Estimates, from a fitted model

# ML-estimated lattice parameter a [Å]
trigonal ZnCa2Sb2 (P-3m1, No. 164) | 5.49
hexagonal La0.6Y0.4MgTl (P-62m, No. 189) | 8.2
Ti0.96Zr0.04C (Fm-3m) | 4.63
cubic CsZn0.4Ni0.6MnF6 (Fd-3m, No. 227) | 10.3
EuAu2 (P6/mmm) | 4.96
La3Rh2 (R-3) | 10.1
tetragonal BaYbCoNiO5 (P4/mmm, No. 123) | 4.08
rhombohedral La8C3N4 (R3m, No. 160) | 5.28